{"compound": "AgCd2", "space_group": "I4/mmm", "method": "ML-r2SCAN meta-GGA", "interband ε2 (1 eV)": 15}
{"compound": "Tb7GdAu8O32", "space_group": "P1", "method": "ML-r2SCAN+U", "mean phonon frequency [cm-1]": 350}
{"compound": "Ni2ZnPt", "space_group": "Cmmm", "method": "ML-r2SCAN meta-GGA", "spin polarisation at Fermi level [%]": -51}
{"compound": "SrAg2GeO4", "space_group": "I-42m", "method": "ML-r2SCAN shifted to the HSE06 gap", "birefringence at long wavelengths": 0.04}
{"compound": "In3NbV8", "space_group": "R-3m", "method": "ML-r2SCAN meta-GGA", "unscreened plasma energy of free electrons [eV]": 1.8}
{"compound": "Ag2ZnSiTe4", "space_group": "I-42m", "method": "ML-r2SCAN+rVV10", "elastic constant (C66) [GPa]": 24}
{"compound": "Co4Ni5Zn", "space_group": "P4/mmm", "method": "ML-r2SCAN meta-GGA", "density [g/cm³]": 9}
{"compound": "BaSr2ZnGa", "space_group": "F-43m", "method": "ML-r2SCAN+rVV10", "daylight through a 10 nm film [%]": 39}
{"compound": "Ag2AuAs3", "space_group": "Immm", "method": "ML-r2SCAN meta-GGA", "reflectance (dip in reflectance) [%]": 48}
{"compound": "Se6H6Cl2N2O", "space_group": "P-1", "method": "ML-r2SCAN + spin-orbit coupling", "valence spin splitting coefficient α [eV Å]": 0.000}
{"compound": "Li2CaPaCl8", "space_group": "Cmmm", "method": "ML-r2SCAN+rVV10 shifted to the HSE06 gap", "refractive index at 589 nm": 1.7}
{"compound": "C12H18N4ZnO3", "space_group": "P-1", "method": "ML-r2SCAN+rVV10 shifted to the HSE06 gap", "refractive index at long wavelengths": 1.7}
{"compound": "Ra2LaTaO6", "space_group": "C2/m", "method": "ML-PBE0", "predicted least direct gap [eV]": 5.8}
{"compound": "Ca2Pd4GaSb3", "space_group": "P-4m2", "method": "ML-r2SCAN meta-GGA", "unscreened plasma energy of free electrons [eV]": 4.9}
{"compound": "Ba5(AsO4)3Br", "space_group": "P6_3/m", "method": "ML-r2SCAN shifted to the HSE06 gap", "refractive index at 589 nm (along c)": 1.8}
{"compound": "Al2GeCl6", "space_group": "Pnnm", "method": "ML-r2SCAN meta-GGA", "gap slope with pressure [meV/GPa]": -76}